Properties predicted by machine learning for real and hypothetical materials.

Crystal & Space group & System & Theory & Remark & Result \\
\hline
MoZn2O4 & #15 & vacant oxygen site (VO), in the growth that favours it most & ML-r²SCAN with HSE06 band edges & further charges may be stable & formation energy for EF in the middle of the band gap 1.86 eV \\
Ag2CdSiS4 & I-42m & substitutional samarium impurity at the silver site & an ML model of the study of a defect (r²SCAN, against HSE06's band edges) & further charges may be stable & defect formation energy at mid-gap under the most favorable growth conditions 2.16 eV \\
Al2Hg3Ge5Au6S18 & #157 & germanium on the mercury site (GeHg), in the growth that favours it most & ML-r²SCAN with HSE06 band edges & further charges may be stable & formation energy for EF in the middle of the band gap 0.26 eV \\
BePo & #186 & hydrogen interstitial (H_i) & an ML model of the study of a defect (r²SCAN, against HSE06's band edges) & further charges may be stable & defect formation energy at mid-gap under the most favorable growth conditions 1.18 eV \\
BiS2 & #12 & tin substitutional on bismuth (SnBi) & an ML model of the study of a defect (r²SCAN+rVV10, against HSE06's band edges) & further charges may be stable & defect formation energy at mid-gap under the most favorable growth conditions 0.55 eV \\
Au2BeSiSe4 & #82 & phosphorus substitutional on silicon (PSi), in the growth that favours it most & ML-r²SCAN+rVV10 with HSE06 band edges & further charges may be stable & formation energy for EF in the middle of the band gap 1.07 eV \\
MnRuO4 & #12 & lithium interstitial (Li_i) & an ML model of the study of a defect (r²SCAN, against HSE06's band edges) & further charges may be stable & defect formation energy at mid-gap under the most favorable growth conditions 0.51 eV \\
GaNi2Ti2Sb & #122 & germanium substitutional on antimony (GeSb), in the growth that favours it most & ML-r²SCAN with HSE06 band edges & further charges may be stable & formation energy for EF in the middle of the band gap 0.43 eV \\
SnMgAg2S4 & #11 & tin on the silver site (SnAg), in the growth that favours it most & ML-r²SCAN with HSE06 band edges & further charges may be stable & formation energy for EF in the middle of the band gap 1.00 eV \\
K24Mo11O45 & P1 & interstitial K, in the growth that favours it most & ML-r²SCAN with HSE06 band edges & further charges may be stable & formation energy for EF in the middle of the band gap -0.36 eV \\
K2SiTe3O12 & #4 & aluminum interstitial (Al_i) & an ML model of the study of a defect (r²SCAN, against HSE06's band edges) & further charges may be stable & defect formation energy at mid-gap under the most favorable growth conditions 1.61 eV \\
NiCdSi2P4 & #82 & copper substitutional on nickel (CuNi), in the growth that favours it most & ML-r²SCAN with HSE06 band edges & further charges may be stable & formation energy for EF in the middle of the band gap 0.32 eV \\